Surrogate-model predictions

Crystal	Functional	Remark	Work of separation [J/m²]
rhombohedral germanium telluride (11-20)/orthorhombic lead(II) oxide (100) interface	estimated r2SCAN+rVV10	-	0.32
cubic silver oxide (110)/tetragonal InGaAs2(100) [zincblende (110)] interface	estimated r2SCAN+rVV10	-	1.37
tetragonal diiron boride (001)/hexagonal LaGa2(0001) interface	estimated r2SCAN+rVV10	-	3.22
Fm-3m HfN(100) on P3121 IrGe4(10-11)	estimated r2SCAN+rVV10	-	2.36
zircon-type zirconium silicate (110)/trigonal tellurium(10-10) interface	estimated r2SCAN+rVV10	-	0.26
rhombohedral titanium(III) oxide (11-20)/tetragonal Ta2Se(001) interface	estimated r2SCAN+rVV10	-	0.43
tantalum nitride (10-10) [P-62m]/rhombohedral gallium oxide (0001) interface	estimated r2SCAN+rVV10	this method failed a lab check: work of separation	2.96
trigonal MgBe2N2(0001)/antifluorite potassium telluride (111) interface	estimated r2SCAN+rVV10	-	0.29
hexagonal NbAu2(10-10)/orthorhombic RuGa2(111) interface	estimated r2SCAN+rVV10	this method failed a lab check: work of separation	3.54
cubic NiMnSb(100)/tetragonal Hf2Ge(211) interface	estimated r2SCAN+rVV10	-	3.33
orthorhombic nickel monosilicide (001)/orthorhombic aluminum titanate (010) interface	estimated r2SCAN+rVV10	this method failed a lab check: work of separation	1.12
hexagonal Nb5N6(0001)/pyrite-type ruthenium ditelluride (111) interface	estimated r2SCAN+rVV10	this method failed a lab check: work of separation	2.17
monoclinic arsenic telluride (201)/tetragonal copper aluminum disulfide (101) interface	estimated r2SCAN+rVV10	-	0.29
tetragonal niobium phosphide (101)/rhombohedral strontium nitride iodide (0001) interface	estimated r2SCAN+rVV10	this method failed a lab check: work of separation	0.22
P63/mcm Hf5Ge3(10-11) on C2/m NbTe2(20-1)	estimated r2SCAN+rVV10	-	1.81
rock-salt terbium nitride (100)/monoclinic titanium trisulfide (101) interface	estimated r2SCAN+rVV10	-	0.91
P63/mcm Zr5Si3(10-11) on P-3m1 SnS2(0001)	estimated r2SCAN+rVV10	this method failed a lab check: work of separation	3.16
Cmcm InI(010) on Pnnm CaCl2(100)	estimated r2SCAN+rVV10	-	0.15
cubic HoTl(110)/monoclinic Pt3Si(11-1) interface	estimated r2SCAN+rVV10	-	3.4
orthorhombic K2PtS2(011)/tetragonal barium trisulfide (100) interface	estimated r2SCAN+rVV10	-	0.37
cubic rubidium hexachloroplatinate (111)/antifluorite potassium telluride (111) interface	estimated r2SCAN+rVV10	-	0.25
hexagonal Zr5Ge3(10-10)/L21 Co2MnAl(110) interface	estimated r2SCAN+rVV10	-	3.74
Fm-3m La(111) on Fddd TiSi2(010)	estimated r2SCAN+rVV10	-	2.69
rhombohedral nickel carbide (01-12)/tetragonal copper zinc germanium selenide (101) interface	estimated r2SCAN+rVV10	this method failed a lab check: work of separation	2.43